According to ML-r²SCAN, Ta3AlN6 in I4_1/amd has an electronic dielectric permittivity ε_el (r2SCAN meta-GGA) of 9.7.
At the ML-r²SCAN level, InYAs2 in P3m1 shows a high-frequency dielectric constant ε_∞ of 12.1.
At the ML-HSE level, LiHF2 in I4/mcm shows a high-frequency dielectric constant ε_∞ of 1.91.
At the ML-r²SCAN and r²SCAN+rVV10 level, In3CuP2Te2 in P-4m2 shows a high-frequency dielectric constant ε_∞ of 11.4.
According to ML-r²SCAN, B3GaP4 in P-43m has an electronic dielectric permittivity ε_el (r2SCAN meta-GGA) of 9.6.
According to ML-HSE, Lu2ZnO4 in Cmcm has a high-frequency dielectric constant ε_∞ of 3.81.
At the ML-r²SCAN level, SrAl2Bi2O7 in R32 shows an electronic dielectric permittivity ε_el (r2SCAN meta-GGA) of 3.40.
According to ML-r²SCAN, Mn3YCl2OF5 in Immm has a high-frequency dielectric constant ε_∞ of 2.93.
According to ML-HSE, Rb2KInF6 in P21/c has a high-frequency dielectric constant ε_∞ of 1.99.
According to ML-r²SCAN, Na2MnSb in Cmcm has an electronic dielectric permittivity ε_el (r2SCAN meta-GGA) of 10.1.
According to ML-r²SCAN and r²SCAN+rVV10, Na3Bi5Pb4Se4S10 in Cm has a high-frequency dielectric constant ε_∞ of 11.2.
At the ML-r²SCAN level, BaGaO4B in Pnma shows a high-frequency dielectric constant ε_∞ of 2.97.
According to ML-r²SCAN and r²SCAN+rVV10, ordered NbSe0.5S2.5 in P-1 has a high-frequency dielectric constant ε_∞ of 9.6.
At the ML-HSE06, on the structure from r²SCAN+U level, BiSbTeO6 in Pc shows a high-frequency dielectric constant ε_∞ of 4.78.
At the ML-HSE level, ordered Mg0.5Zn0.5SiP2 in I-4 shows a high-frequency dielectric constant ε_∞ of 8.3.
At the ML-r²SCAN level, KInTe2 in R-3m shows an electronic dielectric permittivity ε_el (r2SCAN meta-GGA) of 7.66.